These calculated values have been blurred a little, so none is exact

formula	case	functional	remark	result
monoclinic hafnium oxide	nitrogen–niobium complex (Nᵢ–Nb_Hf)	approximate HSE06	Nb_Hf–N_i can rearrange into a lower defect; N_i can rearrange into a lower defect	E_bind (positive if bound) for Nb_Hf⁺ + Nᵢ³⁺ -> (Nb_Hf-Nᵢ)⁴⁺ -0.24 eV
cubic yttrium oxide	calcium–aluminum complex (CaY–AlY)	approximate HSE06	the host may rearrange around Al_Y–Ca_Y(+1)	E_bind (positive if bound) for Al_Y²⁺ + Ca_Y⁻ -> (Al_Y-Ca_Y)⁺ 0.99 eV
silicon (Si)	oxygen–platinum complex (Oᵢ–Pt_Si)	approximate HSE06	-	E_bind (positive if bound) for Pt_Si⁺ + Oᵢ⁰ -> (Pt_Si-Oᵢ)⁺ 0.32 eV
alpha-quartz silica	fluorine–sulfur complex (Fᵢ–S_O)	approximate HSE06	F_i can rearrange into a lower defect	E_bind (positive if bound) for S_O⁰ + Fᵢ⁰ -> (S_O-Fᵢ)⁰ 2.2 eV